A fitted model's guesses.

We ran ML-r2SCAN with HSE06 band edges on a VSb₂/BeTe (110) Schottky contact (remark: this method failed a lab check) and found that its electron barrier is 1.83 eV.
We ran ML-r2SCAN with HSE06 band edges on a ScPd₃/CdTe (001) Schottky contact (remark: this method failed a lab check) and found that its electron barrier is 0.31 eV.
We ran ML-r2SCAN with HSE06 band edges on a V₃Si/4H-SiC (0001̄) Schottky contact (remark: this method failed a lab check) and found that its electron barrier is 1.28 eV.
We ran ML-r2SCAN with HSE06 band edges on a TiH₂/diamond (110) Schottky contact (remark: this method failed a lab check) and found that its electron barrier is 4.29 eV.
We ran ML-r2SCAN with HSE06 band edges on a Ca/β-Ga₂O₃ (100) Schottky contact (remark: this method failed a lab check) and found that its electron barrier is 0.01 eV.
When Sc2Pt on Si(110) is calculated with ML-r2SCAN with HSE06 band edges (remark: this method failed a lab check), the electron barrier is 0.30 eV.
When a TiNi₃/GaAs (110) Schottky contact is calculated with ML-r2SCAN with HSE06 band edges (remark: this method failed a lab check), the electron barrier is 0.51 eV.
We ran ML-r2SCAN with HSE06 band edges on Pd5In3 on AlN(000-1) (remark: this method failed a lab check) and found that its electron barrier is 3.84 eV.
When a LaIr₅/CdTe (001) Schottky contact is calculated with ML-r2SCAN with HSE06 band edges (remark: this method failed a lab check), the electron barrier is 0.14 eV.
We ran ML-r2SCAN with HSE06 band edges on PtSn on AlGaN2(000-1) (remark: this method failed a lab check) and found that its electron barrier is 2.59 eV.
When a La₂Sn₅/Si (110) Schottky contact is calculated with ML-r2SCAN with HSE06 band edges (remark: this method failed a lab check), the electron barrier is 0.65 eV.
We ran ML-r2SCAN with HSE06 band edges on a TaSn₂/In₂AsP (001) Schottky contact (remark: this method failed a lab check) and found that its electron barrier is 0.04 eV.
When a Hf₃Si₂/AlN (0001) Schottky contact is calculated with ML-r2SCAN with HSE06 band edges (remark: this method failed a lab check), the electron barrier is 2.11 eV.
When an ErZn₁₂/ZnS (001) Schottky contact is calculated with ML-r2SCAN with HSE06 band edges (remark: this method failed a lab check; 4f levels left out), the electron barrier is 1.03 eV.
When a Hf₅Si₃/3C-SiC (001) Schottky contact is calculated with ML-r2SCAN with HSE06 band edges (remark: this method failed a lab check), the electron barrier is 0.42 eV.
We ran ML-r2SCAN with HSE06 band edges on a NbPt₂/Ge (110) Schottky contact (remark: this method failed a lab check) and found that its electron barrier is 0.60 eV.